A fitted model's guesses for real and hypothetical materials (not calculations):

Calculations on Pm-3m Mg3NF3(100) on P63mc ZnO(0001)A, fit 2 with ML-r2SCAN+rVV10 (remark: this method failed a lab check) yield a W_sep of 2.0 J m-2.
Calculations on a-ITZO (Zn:In:Sn = 83:12:5) with ML-r²SCAN (remark: a learned potential made the glass) yield a static dielectric constant ε_0 of 13.
Calculations on Zr3Te (P2_1/m) with ML-HSE yield an estimated E_g of 0.0 eV.
Calculations on Y5Mg6Sc5Sn9Pt27 (P4/mmm) with ML-r²SCAN yield a rigidity modulus of 46 GPa.